Machine-learning estimates for materials that may not exist (not first-principles results).

Sn2ZnBeAs4 (No. 82), Sb incorporated on the Sn sublattice (Sb_Sn) by ML-r2SCAN with HSE06 band edges (remark: further charges may be stable) → transition level ε(+/0) measured from the VBM 1.0 eV
Y7LaO12 (No. 15), Zr incorporated on the Y sublattice (Zr_Y) by ML-r2SCAN with HSE06 band edges (remark: further charges may be stable) → transition level ε(0/-) measured from the VBM 5.2 eV